| Crystal | Space group | Functional | WF [eV] |
|---|---|---|---|
| AgPdP(101) surface | P4/nmm | ML-r²SCAN | 4.80 |